Q: What does ML-r2SCAN give for Au3 Ge2 P4 (space group P-3m1)?
A: The plasma frequency is 4.6 eV.

Q: What does ML-r2SCAN give for I9 Li2 Mn6 O3 (space group I4_1/amd) (at 300 K)?
A: The κ_lat without phonon-isotope scattering is 0.9 W m-1 K-1.

Q: What does ML-r²SCAN and HSE06 give for K2MgHfO4 (potassium magnesium hafnium oxide) (space group P2/m)?
A: The electronic part of the relative permittivity (εel) is 3.2.

Q: What does ML-RPBE give for the (11-3) surface of LaCu2Si3 (lanthanum copper silicide) (space group C2/m)?
A: The adsorption energy of atomic hydrogen at the GGA-RPBE level is -0.3 eV.